A machine-learned model estimated all of the following values to approximate the stated functional; they are not calculations or measurements. Some random noise has been added.

Checked the estimated HSE06 stepwise interstitial binding energy for germanium containing H at an interstitial site attached to a cluster of two Al substituted next to a vacancy (remark: all defects neutral) and got about 2.10 eV.
The interfacial work of separation (both surfaces relaxed, impurity retained by the one that binds it more strongly) that estimated r2SCAN assigns to the CuZn(110)-on-Ni2B(101) (CuAl2 structure) interface carrying B at 0.25 monolayer coverage (remark: not checked against measurements) is 2.7 J/m².
Note that the estimated HSE06 total association energy (energy released when the vacancy and all dopants come together, all species neutral) for the vacancy-centred Sn2P2V cluster in Ge (Fd-3m) is 3.5 eV.
Turning to the Cu_i defect as a nearest neighbour of the H-on-Si substitution in SiGe, the estimated HSE06 binding energy (energy released when two neutral defects form a neutral pair) amounts to 2.5 eV.
In this work, the film-substrate work of separation (including relaxation, with the impurity remaining on the surface where it is more stable) for an interface holding 11.7 Ti atoms per square nanometre between Au(001) and FeB-type TiSi(110) (remark: this method has passed no lab check, and failed one on pairs that react) at the estimated r2SCAN+rVV10 level is about 3.0 J/m2.
For the complex binding energy (sum of the two neutral formation energies minus that of the neutral pair) for a single P atom replacing Te immediately neighbouring an extra Al atom between lattice sites in zinc-blende CdTe, the estimated HSE06 value is 2.1 eV.
